# Predictions of a model fitted to DFT for known or invented materials (not calculations)

[an ML model of a learned potential] amorphous silicon aluminum yttrium oxynitride (Al/(Si+Al+Y) = 0.21, Y/(Si+Al+Y) = 0.14, N/(N+O) = 0.18): ρ_mass = 2.95 g/cm^3
[ML-r²SCAN] Au4CdSr2Zn3 (P-4m2, no. 115): bulk modulus = 71 GPa
[ML-r²SCAN] MgPtWO6 (P-31c): conduction-band effective mass = 2.13 m_0
[ML-r²SCAN] Ba2F2O3Sn (Pnma, no. 62): bulk modulus = 69 GPa
[ML-HSE] 12R-Ba4CeMn3O12, (10-11) facet, from the bulk band edges: valence band maximum below the vacuum level = 5.29 eV
[ML-r²SCAN] CuSbS2 (copper antimony disulfide) (Pnma, no. 62), neutral sulfur vacancy, S-rich: defect formation enthalpy ΔH_f = 2.02 eV
[ML-r²SCAN] Al4N12ReW5 (Amm2, no. 38): bulk modulus = 298 GPa
[ML-r²SCAN] Lu2S3 (lutetium(III) sulfide) (I4/mcm, no. 140): ε(0) = 15.1
[ML-r²SCAN] CrPd4Pt3 (Immm, no. 71), (103) facet: surface energy per unit area = 1.83 J/m^2
[ML-r²SCAN] Co8TlS8 (Fm-3m): plasma frequency = 1.59 eV
[ML-r²SCAN] Ba16CoCr7O46W7 (P-1, no. 2): ε(0) = 24.9
[ML-r2SCAN with HSE06 band edges] CaCrLaO6V (Pc, no. 7), lanthanum on the vanadium site (remark: further charges may be stable): trap level E_t − E_v (+1/0) = 0.85 eV